{"formula": "YMg2CuAu4", "sg": "R-3m", "xc": "ML-r²SCAN", "predicted energy gap [eV]": 0.00}
{"formula": "interface between Ir2Si and InGaP2(001)", "xc": "ML-r²SCAN", "interfacial energy σ [J/m²]": 0.73}